Estimates, from a fitted model

ML-estimated band gap of RbZr1.86Te0.14O6 at 300 K: 3.77 electronvolts
ML-estimated band gap of Ba4GaAgSe6 at 300 K: 1.92 electronvolts
ML-estimated band gap of Ca0.9Mg0.1CuScS3 at 300 K: 2.44 electronvolts
ML-estimated Debye temperature of Co6Sb3Ga at 300 K: 455 kelvins
ML-estimated hardness of Co0.96Fe0.015Ni0.0276Pt0.0015SbS0.996 [Pbca] at 300 K: 9.4 gigapascals
ML-estimated modulus of rigidity of CuTiO3 (copper titanate) (Pnma) at 300 K: 50 GPa
ML-estimated longitudinal speed of sound of CsK2Al4Br15 at 300 K: 2.1 km/s
ML-estimated effective mass of electrons of Tl3Sb0.92Bi0.08Se3 at 300 K: 0.296 m₀
ML-estimated volume per atom of Na2Sm2Ni0.03Ti2.97O10 at 300 K: 12.17 Å³ per atom
ML-estimated lattice constant a of I-42m Ag2WS4 at 300 K: 6.189 Å
ML-estimated volume per atom of Co2AgSn (Fm-3m) at 300 K: 14.69 Å³ per atom
ML-estimated bulk modulus of Cd2FeH6 (Fm-3m) at 300 K: 80 GPa